Surrogate-model predictions

When a film of TiAl(001) on rhombohedral CuAlO₂(112̄0) is calculated with ML-r²SCAN+rVV10 (remark: this method failed a lab check: work of separation), the work of separation is 2.53 J/m².
We ran ML-r²SCAN+rVV10 on Re(0001) on LiAlO2(100) (γ-LiAlO2 structure) (remark: this method failed a lab check: a work of adhesion's change between two substrates) and found that its work of separation is 0.68 J/m².
When a film of RbAu(110) on cubic CuI(100) is calculated with ML-r²SCAN+rVV10, the work of separation is 0.66 J/m².
When a film of Ni₃P(101) on Ta₂Ni(110) is calculated with ML-r²SCAN+rVV10, the work of separation is 4.87 J/m².
We ran ML-r²SCAN+rVV10 on Fm-3m GeTe(110) on I-42d CuAlS2(110) and found that its work of separation is 0.5 J/m².
We ran ML-r²SCAN+rVV10 on a film of Ti₂AlN(0001) on Ti₈C₅(0001) and found that its work of separation is 5.68 J/m².
We ran ML-r²SCAN+rVV10 on Ag(001)/orthorhombic perovskite-type CaSnO₃(001) (remark: this method failed a lab check: a work of adhesion's change between two substrates) and found that its work of separation is 1.04 J/m².
We ran ML-r²SCAN+rVV10 on I4/mmm In(001) on P42/mnm CoF2(110) (remark: this method failed a lab check: work of separation) and found that its work of separation is 0.61 J/m².
We ran ML-r²SCAN+rVV10 on a film of TmIn₃(111) on AuSn(0001) and found that its work of separation is 2 J/m².
We ran ML-r²SCAN+rVV10 on P6/mmm AlB2(0001) on Fm-3m Ir(110) and found that its work of separation is 5.85 J/m².
We ran ML-r²SCAN+rVV10 on a film of Mo₃Al₂C(100) on NbP(001) and found that its work of separation is 4.51 J/m².
We ran ML-r²SCAN+rVV10 on a film of LuPd(100) on V₂AlC(0001) and found that its work of separation is 3.69 J/m².